Estimates from a network trained on simulations for real and hypothetical materials (not calculations)

amorphous Na56C26Si18 oxynitride with 42% N | ML-r2SCAN+rVV10 (remark: a learned potential made the glass) | per-atom formation energy -1.75 eV atom⁻¹
amorphous Si32Ti31Nb23N14 oxide | ML-r2SCAN+rVV10 (remark: a learned potential made the glass) | per-atom formation energy -2.88 eV atom⁻¹
melt-quenched amorphous Nb-Zr-Lu-O (cation ratio Nb:Zr:Lu = 56:23:21) | ML-r2SCAN+rVV10 (remark: a learned potential made the glass) | per-atom formation energy -3.21 eV atom⁻¹
melt-quenched amorphous germanium-phosphorus-tellurium (26 at.% Ge, 39 at.% P and 35 at.% Te) | ML-r2SCAN+rVV10 (remark: a learned potential made the glass) | per-atom formation energy 0.12 eV atom⁻¹